Estimates for ideal, clean interfaces

Within ML-estimated r2SCAN+rVV10, Au(111)/Sn-terminated orthorhombic perovskite-structured CaSnO3(010) (remark: this method failed a lab check: a work of adhesion's change between two substrates) is found to have a work of separation of 1.12 J/m². ScSi(111) (Cmcm) on top of MgPd(111) (Pm-3m) was studied in ML-estimated r2SCAN+rVV10, where its work of separation equals 2.55 J/m². Within ML-estimated r2SCAN+rVV10, CuI(100) (F-43m) on top of NdOBr(001) (P4/nmm) is found to have a work of separation of 0.24 J/m². W(110)/Sr-terminated orthorhombic perovskite-structured SrZrO3(010) was studied in ML-estimated r2SCAN+rVV10 (remark: this method failed a lab check: a work of adhesion's change between two substrates), where its work of separation equals 1.25 J/m². Within ML-estimated r2SCAN+rVV10, HfN(100) (Fm-3m) on top of WN(10-10) (P-6m2) is found to have a work of separation of 2.76 J/m². Within ML-estimated r2SCAN+rVV10, V2B3(010) (Cmcm) on top of TaN(10-10) (P-6m2) is found to have a work of separation of 5.27 J/m². Within ML-estimated r2SCAN+rVV10, V(110)/In2O3(11−20) (corundum type) (remark: this method failed a lab check: a work of adhesion's change between two substrates) is found to have a work of separation of 4.28 J/m². TaN(11-20) (P-62m) on top of Rb2ZnCl4(001) (Pnma) was studied in ML-estimated r2SCAN+rVV10 (remark: this method failed a lab check: work of separation), where its work of separation equals 0.3 J/m². TiW(111) (Fd-3m) [bcc (111)] on top of Na2PtO2(001) (Immm) was studied in ML-estimated r2SCAN+rVV10 (remark: this method failed a lab check: work of separation), where its work of separation equals 1.71 J/m². Within ML-estimated r2SCAN+rVV10, ScB2(10-11) (P6/mmm) on top of YSi2(10-11) (P6/mmm) is found to have a work of separation of 2.14 J/m². NdB6(111) (Pm-3m) on top of PrH2(111) (Fm-3m) was studied in ML-estimated r2SCAN+rVV10, where its work of separation equals 1.51 J/m². Cu3Al(001) (Pmmn) on top of ZnF2(110) (P42/mnm) was studied in ML-estimated r2SCAN+rVV10 (remark: this method failed a lab check: work of separation), where its work of separation equals 0.75 J/m². Within ML-estimated r2SCAN+rVV10, Ta(111) (Im-3m) on top of PrCd(111) (Pm-3m) is found to have a work of separation of 2.84 J/m². I4/mmm TiH2(101) on P63mc GaN(10-10) was studied in ML-estimated r2SCAN+rVV10 (remark: this method failed a lab check: work of separation), where its work of separation equals 2.53 J/m². Ni2Ge(001) (Pnma) on top of InNbO4(010) (P2/c) was studied in ML-estimated r2SCAN+rVV10 (remark: this method failed a lab check: work of separation), where its work of separation equals 1.55 J/m². Within ML-estimated r2SCAN+rVV10, Tc(10-11) (P63/mmc) on top of LiTl(100) (Pm-3m) is found to have a work of separation of 2.39 J/m².